Calculated results with some random noise added

approximate HSE06 run on BN (F-43m), Si on B's site next to a vacancy of N finished: transition level above valence band (+2/+1) = 2.58 eV
approximate HSE06 run on alpha-quartz O2Si, (N_O + Mg_Si) complex (remark: Mg_Si–N_O can rearrange into a lower defect) finished: transition level above valence band (-1/-2) = 4.9 eV